# Properties predicted by machine learning for real and hypothetical materials (not calculations)

crystal & case & functional & remark & result \\
\hline
fcc aluminum & hafnium dissolved at low concentration & ML-DFT (r2SCAN) & - & heat of solution with respect to the pure elemental solute -1.09 eV \\
body-centered cubic vanadium & copper dissolved at low concentration & ML-DFT (r2SCAN) & - & heat of solution with respect to the pure elemental solute 0.25 eV \\
trigonal Co2AlSi2(0001) contact on rhombohedral alumina(01-12) & - & ML-r2SCAN+rVV10 with HSE06 band edges & this method failed a lab check & Schottky barrier Φn 3.49 eV \\
cubic palladium diarsenide (111) contact on orthorhombic SrCaSn(100) & - & ML-r2SCAN+rVV10 with HSE06 band edges & this method failed a lab check & Schottky barrier Φn 0.46 eV \\